Substitutional Br on the O site in tetragonal BaZrO₃ (barium zirconate) (I4/mcm, tetragonal) was studied in ML-HSE06 (remark: further charges may be stable), where its transition level above valence band (+1/0) equals 4.68 eV.